Rough figures, taken from calculations and perturbed at random

monoclinic ZrO2 (P21/c), vacancy left by a missing O atom in the first coordination shell of one Ta atom in place of a host Zr atom
functional: approximate HSE06
binding energy associated with Ta_Zr(+1) + v_O(0) → Ta_Zr–v_O(+1): 0.71 eV

4H-SiC (P63mc), P at a Si site beside F replacing a C atom
functional: approximate HSE06
neutral binding energy: 2.07 eV